Approximate values from a learned model for possibly hypothetical materials.

crystal	space group	functional	mean atomic volume [Å^3/atom]
TeTiO3	R-3c	ML-r2SCAN+rVV10	12.7